Surrogate-model predictions for possibly hypothetical materials

When ScB2 on Si(100), with interfacial In is calculated with ML-r²SCAN, the interfacial energy is 1.47 J/m².

We ran ML-HSE06, on the structure from r2SCAN on Tl2Hg2ZrI6 (C2/m) and found that its HSE06 electronic dielectric constant is 5.42.

When Bi4Cr2O9 (P-3c1) is calculated with ML-r2SCAN+U, the CBM effective mass is 0.84 m_0.

When antisite Cu on the Zn sublattice in AgCuZnSiTe4 (I-4) (in the growth that favours it most) is calculated with ML-r2SCAN+rVV10 with HSE06 band edges (remark: further charges may be stable), the formation energy ΔE_f with the Fermi level at the center of the bandgap is -0.21 eV.

When KLiEuNbO5 (P4/nmm) is calculated with ML-r2SCAN and HSE06, the ε(0) is 14.4.

We ran ML-r2SCAN+rVV10 on amorphous phosphorus-carbon-nitrogen (19 at.% P, 26 at.% C and 55 at.% N, ρ = 3.429 g/cm³) (remark: a learned potential made the glass) and found that its formation energy E_f is -0.16 eV per atom.

When CaMnAl6ZnFe2 (Pm) is calculated with ML-r²SCAN, the ħω_p is 2.40 eV.

When the β-Al1.5Ga0.5O3–β-Ga2O3 heterointerface on a (−201) β-Ga2O3 substrate is calculated with an ML model of a dielectric-dependent hybrid + SOC (remark: this method failed a lab check), the valence band step from the second layer to the first layer is -0.35 eV.